Surrogate-model predictions

- ZnTe(110) (F-43m) with an In4Se3(010) (Pnnm) overlayer: ML-estimated r2SCAN+rVV10 work of separation 0.2 J/m²
- Fd-3m LiGa(111) on Fm-3m TiC(100): ML-estimated r2SCAN+rVV10 work of separation 1.6 J/m²
- MgAl2C2(10-11) (P-3m1) with a RbHoSe2(10-11) (R-3m) overlayer: ML-estimated r2SCAN+rVV10 work of separation 0.5 J/m²
- LaGa2(0001) (P6/mmm) with a ZrIr3(111) (Pm-3m) overlayer: ML-estimated r2SCAN+rVV10 work of separation 3.7 J/m²
- Fe4N(111) (Pm-3m) with a Pd7Se2(100) (P2_1/c) overlayer: ML-estimated r2SCAN+rVV10 work of separation 3.5 J/m²
- TiO2(100) (P4_2/mnm) with a NaScO2(10-14) (R-3m) overlayer: ML-estimated r2SCAN+rVV10 work of separation 0.4 J/m²
- PbTe(111) (Fm-3m) with an YRh2(111) (Fd-3m) overlayer: ML-estimated r2SCAN+rVV10 (remark: this method failed a lab check: work of separation) work of separation 2.5 J/m²
- ScRh3(110) (Pm-3m) with a NbP(001) (I4_1md) overlayer: ML-estimated r2SCAN+rVV10 work of separation 4.8 J/m²
- Hf2N2S(01-11) (P-3m1) with a CaMg2N2(10-11) (P-3m1) overlayer: ML-estimated r2SCAN+rVV10 work of separation 1.5 J/m²
- Cmcm YGe(001) on P-3m1 ZrTe2(0001): ML-estimated r2SCAN+rVV10 work of separation 0.9 J/m²
- KLaS2(0001) (R-3m) with a Nb3Au(100) (Pm-3n) overlayer: ML-estimated r2SCAN+rVV10 (remark: this method failed a lab check: work of separation) work of separation 0.6 J/m²
- NaCl(110) (Fm-3m) with an AgCd2GaS4(100) (Pmn2_1) overlayer: ML-estimated r2SCAN+rVV10 work of separation 0.4 J/m²